Source of all values: a machine-learned model estimating the named method's output, not calculations or measurements. Some random noise has been added.

This section concerns the vacancy-centred MgBe3V cluster in Ge, whose total neutral-cluster binding energy in estimated HSE06 is about 2.52 eV.
In estimated HSE06, the neutral complex binding energy associated with interstitial Cr as a nearest neighbour of Ag on a host lattice site in Si is 1.91 eV.
This section concerns the nearest-neighbour pair of a single Fe interstitial and the Cu_B substitutional defect in bulk hexagonal BN, whose neutral-state binding energy in estimated HSE06 is about 5.6 eV.
In this work, the film-substrate work of separation (including relaxation, with the impurity remaining on the surface where it is more stable) for Ru(0001) on BaO-ended BaZrO3(001) (cubic perovskite structure) with N at 9.5 atoms per nm² where the two meet (remark: not checked against measurements) at the estimated r2SCAN level is 0.6 J/m².
For the nearest-neighbour configuration of one C atom in place of a host As atom and one Pd atom in place of a host Ga atom in InGaAs2 (P-4m2) (remark: all defects neutral), the defect-defect binding energy expected from estimated HSE06 is about -0.17 eV.
